These calculated values have been blurred a little, so none is exact

approximate HSE06 predicts that a vacant oxygen site next to a V_O vacancy in Hf0.5Zr0.5O2 in hafnia's polar orthorhombic form, with Hf and Zr in alternate (001) planes has a stabilization energy of the pair in v_O(+1) + v_O(+1) → v_O–v_O(+2) of -0.08 eV.

approximate HSE06 gives a vacancy on the In site beside Al at a Zn site in InGaZnO4 (P2/m) (an ordered alloy) (remark: Al_Zn–v_In can rearrange into a lower defect) a binding energy for E_F pinned at the conduction band's bottom of 1.32 eV.

approximate HSE06 gives the N_As-Zn_Ga pair in zinc-blende GaAs a binding energy (positive if they attract) (between neutral defects) of 0.5 eV.

approximate HSE06 predicts that Ti on Hf's site next to interstitial Li in monoclinic HfO2 (P21/c) has a (0/-1) level measured from the valence band maximum of 4.96 eV.

approximate HSE06 predicts that a vacant Si site in the first coordination shell of C at a site normally held by Si in 4H-SiC (remark: C_Si–v_Si can rearrange into a lower defect; v_Si can rearrange into a lower defect) has an energy released by the reaction C_Si(0) + v_Si(-2) → C_Si–v_Si(-2) of 0.36 eV.

approximate HSE06 predicts that a single Mg atom replacing Ga and Zn occupying one Ga site on neighbouring sites in zinc-blende GaP has a complex binding energy with E_F at the valence band's top of 0.15 eV.

approximate HSE06 predicts that a complex of Ca in place of one Al atom and Sc on the Al site in wurtzite AlN (P63mc) has a +1/0 charge-state transition energy above the VBM of 0.71 eV.

approximate HSE06 predicts that substitutional nitrogen on the oxygen sublattice in m-ZrO2 has a thermodynamic +4/+2 level above the valence band of 1.69 eV.

approximate HSE06 predicts that hafnium replacing an aluminum atom next to lanthanum at an aluminum site in sapphire (Al2O3) (remark: some electrons of Hf_Al–La_Al(-2) may be the host's own; the host may rearrange around Hf_Al–La_Al(-2); some electrons of Hf_Al(-2) may be the host's own) has a binding energy for Hf_Al(-2) + La_Al(0) → Hf_Al–La_Al(-2) of 0.4 eV.

approximate HSE06 gives Zn(i) carrying total charge +2 in YF3 (orthorhombic) a migration barrier (along [0 1 0]) of 0.82 eV.

approximate HSE06 gives substitutional Cl on the O sublattice beside Cl in place of one O atom in cuprite Cu2O a binding energy at E_F = mid-gap of 0.96 eV.

approximate HSE06 predicts that As on Te's site next to In on Cd's site in zinc-blende CdTe has a binding energy in the neutral charge state of 1.69 eV.